According to ML-r2SCAN, quasi-harmonic to first order, Mn7Ni4Ge5 [#99] has a mean linear thermal expansion at 300 K by r2SCAN of 17 10⁻⁶/K.
According to ML-r²SCAN, orthorhombic perovskite SrOsO3 has a mean linear thermal expansion at 300 K of 7 ppm/K.
According to ML-r2SCAN, quasi-harmonic to first order, Sc2V3C4 [#87] has a mean linear thermal expansion at 300 K by r2SCAN of 6 10⁻⁶/K.
At the ML-r²SCAN level, LiCd2AlS4 [#121] shows a mean linear thermal expansion at 300 K of 7 ppm/K.
At the ML-r2SCAN, quasi-harmonic to first order level, Ti6Ni7Ir16 [#225] shows a mean linear thermal expansion at 300 K by r2SCAN of 8 10⁻⁶/K.
At the ML-r²SCAN level, Gd2CoSi2 [#12] shows a mean linear thermal expansion at 300 K of 10 ppm/K.
At the ML-r²SCAN level, Cr5Ga [Cmmm] shows a mean linear thermal expansion at 300 K of 12 ppm/K.
At the ML-r²SCAN level, SrTaO3 [#62] shows a mean linear thermal expansion at 300 K of 8 ppm/K.